Approximate values from a learned model for known or invented materials:

Calculations on Ca2Rh3Sb (R-3m, no. 166) with ML-r²SCAN yield an estimated band-gap energy of 0.00 eV. Calculations on Li2SI6 (R-3m, no. 166) with ML-HSE06 (remark: without LO-TO splitting) yield a maximum zone-center phonon frequency (no LO-TO splitting) of 292 cm⁻¹. Calculations on Mg2LaAlN (P4/mmm) with ML-r²SCAN yield a G-modulus of 48.9 GPa. Calculations on W25Si65O6H4 glass (at.%, ρ = 3.193 g/cm³) with ML-r2SCAN+rVV10 (remark: a learned potential made the glass) yield an elastic modulus (E) of 243 GPa. With ML-r2SCAN+U, we obtain for Bi2CoO5 (C2/c, no. 15) a G-modulus of 40.8 GPa. Calculations on a (112) slab of Mg2As2O5 (P-1, no. 2) (from the bulk band edges) with ML-r²SCAN yield an ionization potential of 6.12 eV. Calculations on (TiO2)0.59(ZrO2)0.35(SiO2)0.06 glass with ML-r2SCAN+rVV10 (remark: a learned potential made the glass) yield an elastic modulus (E) of 125 GPa. Calculations on Al60W14B26 glass (at.%) with ML-r²SCAN (remark: a learned potential made the glass; the modulus is about 15% above a fully relaxed glass's) yield an elastic modulus (E) of 147 GPa.